Predictions of a model fitted to DFT for possibly hypothetical materials

ML-HSE06 gives O-site N in SrZr(PO4)2 [P-1] (remark: further charges may be stable) a transition level above valence band (0/-1) of 2.16 eV.

ML-DD-RSH-CAM predicts that P on Ge's site in GeSiP2 [R3m] (remark: further charges may be stable) has a transition level above valence band (0/-1) of 0.99 eV.

ML-r2SCAN with HSE06 band edges gives an O vacancy defect in Pr7CrNb8O32 [C2] (remark: further charges may be stable; 4f levels left out) a transition level above valence band (0/-1) of 3.84 eV.

ML-HSE06 gives Pb on the O site in PbLa2O5 [Pnma] (remark: further charges may be stable) a transition level above valence band (0/-1) of 2.50 eV.

ML-HSE06 gives Ag on Se's site in AgScSe2 [P-3m1] (remark: further charges may be stable) a transition level above valence band (0/-1) of 1.23 eV.

ML-r2SCAN+rVV10 with HSE06 band edges predicts that Se vacancy in HgBeSe2 [I-42d] (remark: further charges may be stable) has a transition level above valence band (0/-1) of 1.74 eV.

ML-r2SCAN+rVV10 with HSE06 band edges gives P-site C in In4AsP3 [Amm2] (remark: further charges may be stable) a transition level above valence band (0/-1) of 0.02 eV.

ML-HSE06 predicts that O-site F in SrMgB2O5 [P21/c] (remark: further charges may be stable) has a transition level above valence band (0/-1) of 5.02 eV.